Compound  Space group  System  Functional  Remark  Result
film of Pt3Zn on 6H-SiC(000-1)  -  -  ML-r2SCAN  -  interfacial energy γ -0.01 J m-2
Eu7Mg14Ni2As15  P-3m1  -  ML-r2SCAN  -  estimated energy band gap 0.00 eV
MgSTe (18.75% Te)/In0.875Ga0.125As0.125P0.875 interface on a (110) InP substrate  -  -  ML-HSE06+SOC  this method failed a lab check  CBO (In0.875Ga0.125As0.125P0.875 relative to MgS0.8125Te0.1875) -0.86 eV
Hf4Ni3Fe  Pmm2  -  ML-r2SCAN  -  ħω_p 3.05 eV
film of LaZn(110) [Pm-3m] on CaZnF4(101) [I4_1/a]  -  -  ML-r2SCAN+rVV10  this method failed a lab check  W_sep 1.88 J m-2
CrNi3Pd4  C2/m  -  ML-r2SCAN  -  estimated energy band gap 0.00 eV
Im-3m Fe(110) on P63/mmc MoTe2(0001)  -  -  ML-r2SCAN+rVV10 with HSE06 band edges  this method failed a lab check  n-type barrier height 0.44 eV
HfFe4Se2O12  R3m  -  ML-r2SCAN+U  -  B_0 96 GPa
amorphous SiO2/HfO2 with an oxide layer of 75% V and 25% Zr  -  -  ML-r2SCAN  a learned potential made the glass; this method failed a lab check; the HfO2 is largely crystalline  shift in threshold voltage -0.192 V
ZrSbH4C2N  P2  -  ML-r2SCAN  -  optical dielectric constant calculated with r2SCAN 5.78
GaPSb (62.5% Sb)/AlGaSb (43.75% Al) interface on a (001) InP substrate  -  -  ML-HSE06+SOC  this method failed a lab check  VBO (GaP0.375Sb0.625 relative to Al0.4375Ga0.5625Sb) -0.25 eV
MnSb2O6  P-31m  (10-11) surface, from the bulk band edges  ML-HSE06  -  ionization energy 8.05 eV